Predictions of a model fitted to DFT for materials that may not exist:

We ran ML-r²SCAN on Ba2As(OH)7 [C2/c] and found that its m_e* is 0.5 m_e.
We ran ML-r²SCAN on the Ca–Mn antisite pair in olivine-type CaMnGeO₄ (charge: 0) and found that its close anti-site pair energy is 0.4 eV.